{"formula": "LaBi (100) on Ag₂MoO₄ (111)", "xc": "ML-r2SCAN+rVV10 with HSE06 band edges", "remark": "this method failed a lab check", "electron barrier height [eV]": 1.11}
{"formula": "NiSb₂ (010) on KLaO₂ (101̄4)", "xc": "ML-r2SCAN+rVV10 with HSE06 band edges", "remark": "this method failed a lab check", "electron barrier height [eV]": 3.10}
{"formula": "TiW (111) [bcc (111)] on YH₃ (011̄2) [R3̄c]", "xc": "ML-r2SCAN+rVV10 with HSE06 band edges", "remark": "this method failed a lab check", "electron barrier height [eV]": 0.27}
{"formula": "Co₂Si (100) on SnO₂ (100)", "xc": "ML-r2SCAN+rVV10 with HSE06 band edges", "remark": "this method failed a lab check", "electron barrier height [eV]": -0.23}
{"formula": "Au (111) on Cs₂PtCl₆ (111), coincidence cell 2", "xc": "ML-r2SCAN+rVV10 with HSE06 band edges", "remark": "this method failed a lab check", "electron barrier height [eV]": 0.65}
{"formula": "tetragonal YSi₂ (001) on hexagonal GaN (0001)B, coincidence cell 2", "xc": "ML-r2SCAN+rVV10 with HSE06 band edges", "remark": "this method failed a lab check", "electron barrier height [eV]": 0.59}
{"formula": "AlB₂ (101̄1) on cubic C (111), coincidence cell 3", "xc": "ML-r2SCAN+rVV10 with HSE06 band edges", "remark": "this method failed a lab check", "electron barrier height [eV]": 4.46}
{"formula": "NbTe₄ (100) on MgO (100)", "xc": "ML-r2SCAN+rVV10 with HSE06 band edges", "remark": "this method failed a lab check", "electron barrier height [eV]": 5.00}
{"formula": "Pd₃Sn (100) on CaCN₂ (011̄2)", "xc": "ML-r2SCAN+rVV10 with HSE06 band edges", "remark": "this method failed a lab check", "electron barrier height [eV]": 2.92}
{"formula": "WSi₂ (001) on CaSb₂O₆ (101̄2)", "xc": "ML-r2SCAN+rVV10 with HSE06 band edges", "remark": "this method failed a lab check", "electron barrier height [eV]": 0.40}
{"formula": "P42/mnm IrO2(101) on Cmce Bi2TeO6(110)", "xc": "ML-r2SCAN+rVV10 with HSE06 band edges", "remark": "this method failed a lab check", "electron barrier height [eV]": 0.43}
{"formula": "CoSi (110) on cubic GaN (100)", "xc": "ML-r2SCAN+rVV10 with HSE06 band edges", "remark": "this method failed a lab check", "electron barrier height [eV]": 0.89}